Estimates for ideal, clean interfaces

According to ML-r²SCAN+rVV10, a film of Na (110) (Im-3m) on TaN (10-10) (P-62m) has a work of interfacial separation of 1.78 J/m^2.